Estimates, from a fitted model

# ML-estimated band gap energy [eV]; ML-estimated thermal conductivity [W/(m K)]; ML-estimated melting point [K]; ML-estimated volume per atom [Å³]
NaSe<sub>8</sub>AlGe<sub>3</sub> is 2.43, 0.71, 880, 26.4
Li<sub>2</sub>ZnGeTe<sub>4</sub> is 1.00, 2.25, 910, 28.7
K<sub>3</sub>Sm(SbS<sub>4</sub>)<sub>2</sub> is 2.08, 0.86, 980, 28.5
Mg<sub>2</sub>Tl<sub>4</sub>HgGe<sub>2</sub>Se<sub>9</sub> is 1.57, 0.383, 940, 26.7
Tl<sub>3</sub>AsTe<sub>3</sub> is 0.80, 0.374, 570, 32.5
YbSbSeBr4 is 1.95, 0.62, 760, 32.1
TiO<sub>1.9</sub>N<sub>0.1</sub> is 2.92, 4.08, 1900, 10.97
La<sub>2</sub>SnSe<sub>5</sub> is 0.77, 0.91, 1600, 25.6